Machine-learning estimates, not calculations

ML-predicted HSE06 run on zinc-blende AlAs (space group F-43m), V_As-N_i complex finished: binding energy (positive if they attract) (v_As(+1) + N_i(-1) → v_As–N_i(0)) = 2.34 eV